# Learned estimates of DFT results for materials that may not exist (not calculations)

When NdMgSbO [P4/nmm] is calculated with ML-r²SCAN shifted to the HSE06 gap, the direct absorption onset at α = 10 μm⁻¹ is 2.79 eV. When LaGdH2Cl4 [P-6m2] is calculated with ML-r²SCAN+rVV10, the cell volume per atom is 21.4 Å3/atom.